Surrogate-model predictions

A nearest-neighbor pair of the Mo vacancy and Nb in place of one Mo atom in bulk 2H-MoS2 was studied in ML-estimated HSE06, where its reaction energy gain for Nb_Mo(-1) + v_Mo(0) + h⁺ → Nb_Mo–v_Mo(0) equals 0.34 eV. The first-neighbour pair formed by the Cr interstitial and Ca on the Si sublattice in α-quartz SiO2 was studied in ML-predicted HSE06, where its binding energy (positive if they attract) (Ca_Si(0) + Cr_i(+2) → Ca_Si–Cr_i(+2)) equals 2.48 eV. A nearest-neighbor pair of a N_P substitution and a Fe_In substitution in zinc-blende InP (F-43m) was studied in ML-HSE06, where its reaction energy gain for Fe_In(-1) + N_P(0) → Fe_In–N_P(-1) equals 0.15 eV. Within estimated HSE06, the C interstitial immediately neighbouring one Si atom in an interstitial position in diamond cubic Si (Fd-3m) is found to have a neutral-state association energy of 3.27 eV.